Calculated results with some random noise added

Formula & Case & Method & Binding energy of the pair in charge state -2 [eV] \\
\hline
monoclinic HfO2 & Sn_Hf substitutional defect directly beside Zr on the Hf sublattice & approximate HSE06 & -0.15 \\